amorphous B20Te64Sb16
functional: ML-r2SCAN with HSE06's shift
remark: a learned potential made the glass; this method failed a lab check
predicted Tauc gap: 0.8 eV

GeO8Se2 (P21/c)
functional: ML-HSE06 hybrid DFT
predicted band gap: 4.4 eV